Surrogate-model predictions

An Au–Ga defect pair (AuSi–GaSi) in zinc-blende SiGe (F$\bar{4}$3m, #216) (ordered alloy) was studied in surrogate hybrid DFT (HSE06) (remark: shallow levels aren't counted), where its transition level above valence band (-1/-2) equals 0.63 eV.
A N–Na defect pair (NAs–NaGa) in ZB GaAs was studied in surrogate hybrid DFT (HSE06), where its binding energy (positive if they attract) (N_As(0) + Na_Ga(-1) → N_As–Na_Ga(-1)) equals 0.98 eV.
Within estimated hybrid DFT (HSE06), a Sn–F defect pair ($\mathrm{Sn_{Hf}}$–$\mathrm{F_{i}}$) in hafnon (HfSiO$_{4}$) (remark: shallow levels aren't counted) is found to have a transition level above valence band (+1/0) of 0.78 eV.
An As–W defect pair (AsO–WY) in C-type Y$_{2}$O$_{3}$ was studied in surrogate hybrid DFT (HSE06), where its binding energy (positive if they attract) (Fermi level at mid-gap) equals 2.06 eV.
An Ag–Pd defect pair (AgSi–PdSi) in diamond cubic Si (Fd$\bar{3}$m, #227) was studied in surrogate hybrid DFT (HSE06), where its binding energy (positive if they attract) (Fermi level at the conduction band's bottom) equals 1.44 eV.
Within ML-predicted hybrid DFT (HSE06), a Re–F defect pair ($\mathrm{Re_{Ca}}$–$\mathrm{F_{i}}$) in alpha-CaF$_{2}$ is found to have a binding energy (positive if they attract) (Re_Ca(+3) + F_i(0) → Re_Ca–F_i(+3)) of 0.14 eV.
A C–Ni defect pair ($\mathrm{C_{As}}$–$\mathrm{Ni_{i}}$) in CuAu-I ordered GaInAs$_{2}$ (ordered alloy) was studied in ML-predicted hybrid DFT (HSE06), where its binding energy (positive if they attract) (Fermi level at the valence band's top) equals 0.8 eV.
A C–Sn defect pair (CHf–SnHf) in monoclinic HfO$_{2}$ (P2$_{1}$/c, #14) was studied in estimated hybrid DFT (HSE06), where its binding energy (positive if they attract) (between neutral defects) equals 0.41 eV.
Si on Zn's site next to interstitial F in InGaZnO4 (P2/m) (an ordered alloy) was studied in ML-predicted hybrid DFT (HSE06), where its binding energy (positive if they attract) (between neutral defects) equals 2.92 eV.
Within ML-estimated hybrid DFT (HSE06), Cd on Ga's site next to Te on N's site in wurtzite GaN (P63mc) is found to have a binding energy (positive if they attract) (between neutral defects) of 3.38 eV.
Within surrogate hybrid DFT (HSE06), a Ge–N defect pair ($\mathrm{Ge_{Si}}$–$\mathrm{N_{i}}$) in low quartz (SiO$_{2}$) (remark: shallow levels aren't counted) is found to have a transition level above valence band (0/-1) of 3.74 eV.
Within ML-predicted DFT (r2SCAN), diffusion of interstitial Ru in SiC (P6$_{3}$mc, #186) (4H, +3 charge state) is found to have a migration barrier of 2.88 eV.